| Formula | Symmetry | Case | Functional | Result |
|---|---|---|---|---|
| ZnLiF$_6$ | P2$_1$/c, No. 14 | at T = 300 K | ML-r²SCAN | isotopically pure κ$_{ph}$ 2.20 W m⁻¹ K⁻¹ |
| CaBAsO$_5$ | P2$_1$/c, No. 14 | - | ML-r²SCAN | isotope-pure κ$_{ph}$ at T = 300 K, averaged over directions (BTE, r2SCAN) 4.9 W m⁻¹ K⁻¹ |
| PbDyBi3Zr3O13 | P63 | temperature: 300 | ML-r²SCAN | isotope-pure κ$_{ph}$ at T = 300 K, averaged over directions (BTE, r2SCAN) 0.96 W m⁻¹ K⁻¹ |
| Ba$_3$Fe$_3$TaPt$_2$O$_{14}$ | P321, No. 150 | at T = 300 K | ML-r2SCAN+U | isotopically pure κ$_{ph}$ 2.93 W m⁻¹ K⁻¹ |
| ZnSeBrCl | P$\bar{1}$, No. 2 | - | ML-r2SCAN+rVV10 | isotope-pure κ$_{ph}$ at T = 300 K, averaged over directions (BTE, r2SCAN) 0.88 W m⁻¹ K⁻¹ |
| BiGaO$_3$ | Amm2, No. 38 | temperature: 300 | ML-r²SCAN | isotope-pure κ$_{ph}$ at T = 300 K, averaged over directions (BTE, r2SCAN) 4.1 W m⁻¹ K⁻¹ |
| Ba2FeH6 | Fm-3m | at 300 K | ML-r²SCAN | isotopically pure κ$_{ph}$ 10.7 W m⁻¹ K⁻¹ |
| ZnSb$_2$O$_6$ | P$\bar{3}$1m, No. 162 | at T = 300 K | ML-r²SCAN | isotopically pure κ$_{ph}$ 7.9 W m⁻¹ K⁻¹ |
| UCoO$_5$ | Pbcm, No. 57 | at T = 300 K | ML-r2SCAN+U | isotopically pure κ$_{ph}$ 7.0 W m⁻¹ K⁻¹ |
| Mg$_2$NbN$_3$ | P2/c, No. 13 | - | ML-r²SCAN | isotope-pure κ$_{ph}$ at T = 300 K, averaged over directions (BTE, r2SCAN) 11.2 W m⁻¹ K⁻¹ |
| Sb2FeCrO6 | R3 | at 300 K | ML-r2SCAN+U | isotopically pure κ$_{ph}$ 5.1 W m⁻¹ K⁻¹ |
| Hf$_2$SiAg$_{10}$Ge$_5$O$_{21}$ | Cm, No. 8 | at T = 300 K | ML-r²SCAN | isotopically pure κ$_{ph}$ 0.77 W m⁻¹ K⁻¹ |